According to ML-r²SCAN+rVV10, the (11$\bar{2}$0) trigonal KMnHTe surface (space group P3m1) has an E$_{vac}$ − E$_{VBM}$ of 4.4 eV.